Estimated by a model fitted to DFT

According to estimated hybrid DFT (HSE06), the W-Cu pair (W_Ga–Cu_Ga) in GaAs has a binding energy for (Cu_Ga-W_Ga)^- from Cu_Ga^2- + W_Ga^+ (positive means attraction) of 0.67 eV.
At the ML-predicted DFT (r2SCAN) level, vacancy-mediated Ta diffusion on the N sublattice in TiN shows a migration barrier of 3.82 eV.
At the ML-estimated hybrid DFT (HSE06) level, the Li-Fe pair (Li_Al–Fe_Al) in α-Al2O3 shows a binding energy for Fermi level in the middle of the gap (positive means attraction) of 0.26 eV.
At the ML-predicted hybrid DFT (HSE06) level, interstitial Fe diffusion in AlN (charge state +1) shows a migration barrier of 1.33 eV.
According to surrogate hybrid DFT (HSE06), the N-Fe pair (N_P–Fe_In) in InP has a binding energy for neutral pair from neutral constituents (positive means attraction) of 0.07 eV.
At the ML-hybrid DFT (HSE06) level, the Cl-Al pair (Cl_Ge–Al_Ge) in Ge shows a binding energy for (Al_Ge-Cl_Ge)^0 from Al_Ge^- + Cl_Ge^+ (positive means attraction) of 1.25 eV.
At the ML-hybrid DFT (HSE06) level, Mg on Si's site next to interstitial Mn in beta-Si3N4 (P63/m) shows a binding energy for neutral pair from neutral constituents (positive means attraction) of 6.04 eV.
At the surrogate hybrid DFT (HSE06) level, Hf on Sn's site next to interstitial F in rutile SnO2 (P42/mnm) (remark: shallow levels aren't counted) shows an ε(0/-) − E_v of 1.1 eV.